Surrogate-model predictions

Compound & Symmetry & Case & Method & Result \\
\hline
monoclinic HfO2 & P21/c & nearest-neighbor pair of an oxygen interstitial and a V_Hf vacancy & surrogate HSE06 & binding energy at E_F = the conduction band's bottom -0.61 eV \\
BN & F-43m & Ga in place of one B atom paired with a Na interstitial & ML-estimated HSE06 & Fermi-level-dependent binding energy at mid-gap 0.22 eV \\
wurtzite AlN & - & nearest-neighbour pair of the Sn-on-Al substitution and Mo on the Al sublattice & surrogate HSE06 & Fermi-level-dependent binding energy at the conduction band's bottom 0.44 eV \\
4H-SiC & - & carbon vacancy next to a cobalt atom at an interstitial site & surrogate HSE06 & energy lowering upon pairing, v_C(-1) + Co_i(0) → v_C–Co_i(-1) 3.33 eV \\
c-Si & - & Te on Si's site next to interstitial Li & ML-HSE06 & binding energy (positive if they attract) (Te_Si(+2) + Li_i(+1) → Te_Si–Li_i(+3)) -0.74 eV \\
rutile GeO2 & - & La_Ge substitutional defect paired with an interstitial Cu atom at nearest-neighbour distance & ML-estimated HSE06 & binding energy (positive if they attract) (La_Ge(-1) + Cu_i(+1) → La_Ge–Cu_i(0)) 0.72 eV \\
beta-gallia & C2/m & complex of a vanadium interstitial defect and a Cr interstitial defect & estimated HSE06 hybrid DFT & complex binding energy (> 0 is attractive) for Cr$_\text{i}^{••}$ + vanadium$_\text{i}^{•••}$ → (Cr$_\text{i}$–vanadium$_\text{i}$)$^{•••••}$ -1.39 eV \\